Surrogate-model predictions

ML-predicted r2SCAN+rVV10 predicts that P63/mmc ZrNi3(0001) on Fm-3m Pt(111) has a work of separation per unit area of 4.56 J m-2. ML-predicted r2SCAN+rVV10 gives rhombohedral Ge<sub>4</sub>As<sub>2</sub>Te<sub>7</sub>(0001) grown on hexagonal BN(0001) a work of separation per unit area of 0.27 J m-2. ML-predicted r2SCAN+rVV10 gives Pt(111) on Zr-ended SrZrO3(010) (orthorhombic perovskite structure) (remark: this method failed a lab check: a work of adhesion's change between two substrates) an interface separation energy of 1.47 J m-2. ML-predicted r2SCAN+rVV10 gives orthorhombic Cu<sub>2</sub>SnTe<sub>3</sub>(101) grown on orthorhombic ZrSi(010) a work of separation per unit area of 1.21 J m-2. ML-predicted r2SCAN+rVV10 gives orthorhombic TiSi(110) grown on cubic Sr<sub>3</sub>SnO(110) a work of separation per unit area of 1.55 J m-2. ML-predicted r2SCAN+rVV10 predicts that tetragonal PtS(100) grown on orthorhombic K<sub>2</sub>PtS<sub>2</sub>(011) has a work of separation per unit area of 1.27 J m-2. ML-predicted r2SCAN+rVV10 predicts that α-B<sub>6</sub>O(01-12) grown on orthorhombic CaTiO<sub>3</sub>(010) has a work of separation per unit area of 2.7 J m-2. ML-predicted r2SCAN+rVV10 gives hexagonal AuSn(10-11) grown on cubic KCl(100) (remark: this method failed a lab check: work of separation) a work of separation per unit area of 0.35 J m-2. ML-predicted r2SCAN+rVV10 gives cubic GaAs(110) grown on defect chalcopyrite ZnIn<sub>2</sub>Se<sub>4</sub>(100) a work of separation per unit area of 0.54 J m-2. ML-predicted r2SCAN+rVV10 predicts that P213 FeSi(110) on I-42d CdSnAs2(110) has a work of separation per unit area of 2.05 J m-2. ML-predicted r2SCAN+rVV10 gives cubic VN(100) grown on tetragonal TlInSe<sub>2</sub>(211) (remark: this method failed a lab check: work of separation) a work of separation per unit area of 0.71 J m-2. ML-predicted r2SCAN+rVV10 predicts that R-3m MgCN2(01-12) on R-3m CuCrO2(11-20) has a work of separation per unit area of 1.04 J m-2. ML-predicted r2SCAN+rVV10 predicts that P4/mbm Nb3B2(100) on Cmmm Nb5B6(010) has a work of separation per unit area of 5.63 J m-2. ML-predicted r2SCAN+rVV10 predicts that I4/mmm Gd2BiO2(001) on P-3m1 BaMg2As2(0001) (remark: this method failed a lab check: work of separation) has a work of separation per unit area of 1.16 J m-2. ML-predicted r2SCAN+rVV10 predicts that orthorhombic Pd<sub>3</sub>Te<sub>2</sub>(110) grown on orthorhombic PtF<sub>4</sub>(110) (remark: this method failed a lab check: work of separation) has a work of separation per unit area of 1.4 J m-2. ML-predicted r2SCAN+rVV10 predicts that a Pb(111) coating on rock salt-type VN(001) (remark: this method has passed no lab check, and failed one on pairs that react) has an interface separation energy of 0.89 J m-2. ML-predicted r2SCAN+rVV10 predicts that Pm-3m VIr3(110) on Fd-3m LaPt2(111) has a work of separation per unit area of 4.11 J m-2. ML-predicted r2SCAN+rVV10 gives orthorhombic V<sub>6</sub>Si<sub>5</sub>(010) grown on tetragonal RbAlF<sub>4</sub>(111) (remark: this method failed a lab check: work of separation) a work of separation per unit area of 0.79 J m-2. ML-predicted r2SCAN+rVV10 predicts that Fddd Sc2Se3(001) on Fm-3m CeO2(110) has a work of separation per unit area of 1.07 J m-2. ML-predicted r2SCAN+rVV10 gives cubic HfO<sub>2</sub>(111) grown on cubic Rb<sub>2</sub>Te(111) a work of separation per unit area of 0.28 J m-2. ML-predicted r2SCAN+rVV10 gives Cmce Ga(100) on P-3m1 Ta2C(01-11) a work of separation per unit area of 2.65 J m-2. ML-predicted r2SCAN+rVV10 predicts that bcc Cr(111) grown on tetragonal ZrO<sub>2</sub>(101) (remark: this method failed a lab check: work of separation) has a work of separation per unit area of 1.71 J m-2. ML-predicted r2SCAN+rVV10 predicts that anti-Ruddlesden-Popper Ca<sub>4</sub>P<sub>2</sub>O(001) grown on orthorhombic Ag<sub>2</sub>SiO<sub>3</sub>(001) has a work of separation per unit area of 1.84 J m-2. ML-predicted r2SCAN+rVV10 predicts that orthorhombic ZrSi(001) grown on hexagonal Pt<sub>2</sub>Ge(11-21) has a work of separation per unit area of 3.95 J m-2.